IrPt<sub>2</sub>Te<sub>4</sub> (C2/m) | ML-DFT-r2SCAN | shear modulus: 36 GPa
MgTl<sub>16</sub>Zn<sub>7</sub>Br<sub>32</sub> (P2<sub>1</sub>/m), (100) surface plane | ML-r2SCAN+rVV10 | surface energy per unit area: 0.2 J m⁻²
Mn6Fe10Cu5Au3 (Pmma) | ML-DFT-r2SCAN | shear modulus: 55 GPa
Y2Ir5InB2 (P4/mbm) | ML-DFT-r2SCAN | intraband plasma frequency: 2.4 eV